Estimated by a model fitted to DFT

Cr$_{2}$AlC(0001) on a ZrAl$_{3}$(001) substrate by ML-predicted r²SCAN+rVV10 -> work of separation (WoS) 4.53 J m⁻²